At the ML-DFT-r2SCAN level, Ni2PdZn4 [I4/mmm] shows a lateral contraction ratio ν of 0.33.
At the ML-DFT-r2SCAN level, Hf13Be3GaN17 [R3] shows a lateral contraction ratio ν of 0.25.
At the ML-DFT-r2SCAN level, Sr3ZnIrO6 [C2/c] shows a lateral contraction ratio ν of 0.32.
At the ML-DFT-r2SCAN level, Ti16MnCo7 [Fd-3m] shows a lateral contraction ratio ν of 0.33.
According to ML-DFT-r2SCAN, Mg4In7Ga [P-1] has a lateral contraction ratio ν of 0.38.
At the ML-DFT-r2SCAN level, Ba2Ir3Pd3Pt2Au2 [C2/m] shows a lateral contraction ratio ν of 0.34.
According to ML-DFT-r2SCAN, Cu4CaSi2S7 [C2] has a lateral contraction ratio ν of 0.32.
At the ML-DFT-r2SCAN level, ScZr4Pd5 [P4/mmm] shows a lateral contraction ratio ν of 0.41.